Machine-learning estimates, not calculations

Crystal & Method & Remark & Result \\
\hline
tetragonal AlInP$_{2}$(112) [zincblende (110)] deposited on cubic LiBr(100) & ML-predicted r²SCAN+rVV10 & - & work of separation (WoS) 0.27 J/m^2 \\
proustite Ag$_{3}$AsS$_{3}$(11$\bar{2}$0) deposited on rhombohedral MgAl$_{2}$Se$_{4}$(0001) & ML-predicted r²SCAN+rVV10 & - & work of separation (WoS) 0.25 J/m^2 \\
face-centered cubic Au(110) deposited on rhombohedral SrNiF$_{6}$(11$\bar{2}$0) & ML-predicted r²SCAN+rVV10 & this method failed a lab check: work of separation & work of separation (WoS) 1.21 J/m^2 \\
tetragonal KAgO(101) deposited on trigonal GeO$_{2}$(10$\bar{1}$0) & ML-predicted r²SCAN+rVV10 & - & work of separation (WoS) 1.12 J/m^2 \\
Pnnm OsSb2(010) on F-43m BAs(111)B & ML-predicted r²SCAN+rVV10 & - & work of separation (WoS) 2.2 J/m^2 \\
cubic CoGa(110) deposited on cubic BaSnO$_{3}$(100) & ML-predicted r²SCAN+rVV10 & this method failed a lab check: work of separation & work of separation (WoS) 1.81 J/m^2 \\
rutile-type RuO$_{2}$(110) deposited on monoclinic Ga$_{2}$S$_{3}$(010) & ML-predicted r²SCAN+rVV10 & this method failed a lab check: work of separation & work of separation (WoS) 0.74 J/m^2 \\
face-centered cubic Rh(110) deposited on cubic NaF(100) & ML-predicted r²SCAN+rVV10 & this method failed a lab check: work of separation & work of separation (WoS) 0.47 J/m^2 \\
La(001) on C49-structured HfSi$_{2}$(101) & ML-predicted r²SCAN+rVV10 & this method has passed no lab check, and failed one on pairs that react & interfacial cleavage energy 2.51 J/m^2 \\
orthorhombic Ag$_{2}$BaSnS$_{4}$(010) deposited on rhombohedral TlSbTe$_{2}$(01$\bar{1}$2) & ML-predicted r²SCAN+rVV10 & - & work of separation (WoS) 0.48 J/m^2 \\
trigonal BaZnO$_{2}$(01$\bar{1}$2) deposited on orthorhombic SiSe$_{2}$(010) & ML-predicted r²SCAN+rVV10 & - & work of separation (WoS) 0.46 J/m^2 \\
Cmc21 Cs2Se3(110) on P-3m1 Nd2O2Se(0001) & ML-predicted r²SCAN+rVV10 & - & work of separation (WoS) 0.49 J/m^2 \\
Pm-3m TmIn3(100) on P-3m1 TiSe2(0001) & ML-predicted r²SCAN+rVV10 & - & work of separation (WoS) 1.31 J/m^2 \\
Pb(001) on HfO$_{2}$(210) (polar orthorhombic hafnia type) & ML-predicted r²SCAN+rVV10 & this method failed a lab check: a work of adhesion's change between two substrates & interfacial cleavage energy 0.63 J/m^2 \\
R-3m Al4C3(0001) on P-3m1 ZrSe2(0001) & ML-predicted r²SCAN+rVV10 & - & work of separation (WoS) 0.44 J/m^2 \\
cubic LuRh$_{2}$(100) deposited on tetragonal Cr$_{5}$B$_{3}$(001) & ML-predicted r²SCAN+rVV10 & - & work of separation (WoS) 4.66 J/m^2 \\
tetragonal Sr$_{2}$Nb$_{5}$O$_{9}$(001) deposited on cubic TaN(100) & ML-predicted r²SCAN+rVV10 & - & work of separation (WoS) 1.33 J/m^2 \\
Fd-3m HfW2(111) on P63/mmc C(0001) & ML-predicted r²SCAN+rVV10 & - & work of separation (WoS) 1.58 J/m^2 \\
Imma BaAg2(011) on P21 HfZrO4(10-2) [ferroelectric hafnia (210)] & ML-predicted r²SCAN+rVV10 & this method failed a lab check: work of separation & work of separation (WoS) 1.7 J/m^2 \\
Pnma Ir3Si4(100) on I4/mmm TiGa3(001) & ML-predicted r²SCAN+rVV10 & - & work of separation (WoS) 3.14 J/m^2 \\
hexagonal TiSe(10$\bar{1}$0) deposited on tetragonal TiAlN$_{2}$(110) [rock salt (100)] & ML-predicted r²SCAN+rVV10 & - & work of separation (WoS) 0.67 J/m^2 \\
rutile-type IrO$_{2}$(101) deposited on cubic MgAg(111) & ML-predicted r²SCAN+rVV10 & - & work of separation (WoS) 3.18 J/m^2 \\
hexagonal Cd(0001) deposited on tetragonal CuAl$_{2}$(211) & ML-predicted r²SCAN+rVV10 & - & work of separation (WoS) 1.37 J/m^2 \\
hexagonal Mo$_{2}$GaC(0001) deposited on hexagonal AlN(10$\bar{1}$0) & ML-predicted r²SCAN+rVV10 & this method failed a lab check: work of separation & work of separation (WoS) 2.84 J/m^2 \\
P63/mmc AlTi4N3(0001) on Pnma TiB(101) & ML-predicted r²SCAN+rVV10 & - & work of separation (WoS) 4.59 J/m^2 \\
cubic Lu$_{2}$Ti$_{2}$O$_{7}$(110) deposited on cubic TlBr(110) & ML-predicted r²SCAN+rVV10 & - & work of separation (WoS) 0.47 J/m^2 \\
cubic BaNbO$_{3}$(100) deposited on cubic BaMoO$_{3}$(110) & ML-predicted r²SCAN+rVV10 & - & work of separation (WoS) 1.72 J/m^2 \\
P-4m2 InGaSb2(100) [zincblende (110)] on P42/mnm MgF2(100) & ML-predicted r²SCAN+rVV10 & - & work of separation (WoS) 0.22 J/m^2 \\
tetragonal CoPt(001) deposited on monoclinic Ta$_{2}$O$_{5}$(100) & ML-predicted r²SCAN+rVV10 & this method failed a lab check: work of separation & work of separation (WoS) 1.55 J/m^2 \\
β-TeO$_{3}$(01$\bar{1}$2) deposited on tetragonal K$_{2}$PdCl$_{4}$(001) & ML-predicted r²SCAN+rVV10 & - & work of separation (WoS) 0.57 J/m^2 \\
cubic Li$_{2}$S(110) deposited on tetragonal Na$_{2}$HgO$_{2}$(110) & ML-predicted r²SCAN+rVV10 & - & work of separation (WoS) 0.6 J/m^2 \\
α-B$_{6}$O(0001) deposited on orthorhombic SiS$_{2}$(100) & ML-predicted r²SCAN+rVV10 & - & work of separation (WoS) 0.99 J/m^2 \\